Output of a DFT surrogate for materials that may not exist (not simulated directly).

ML-r²SCAN predicts that Al3Ir/a-ZrO2 (remark: a learned potential made the glass; this method failed a lab check) has a metal gate effective work function of 3.65 eV.